A fitted model's guesses for possibly hypothetical materials.

According to ML-r²SCAN+rVV10, hexagonal ZnO(11$\bar{2}$0) covered by orthorhombic BaPd(010) has a minimum interfacial distance of 2.49 Å.

According to ML-r²SCAN+rVV10, orthorhombic CsPbBr$_{3}$(010) covered by W(110) (Im$\bar{3}$m) has a minimum interfacial distance of 2.60 Å.

At the ML-r²SCAN+rVV10 level, F-43m CdTe(100) on Im-3m W(110), fit 4 shows a minimum interfacial distance of 2.72 Å.

According to ML-r²SCAN+rVV10, hexagonal MoTe$_{2}$(0001) covered by hexagonal Ti(0001), coincidence cell 2 has a minimum interfacial distance of 2.70 Å.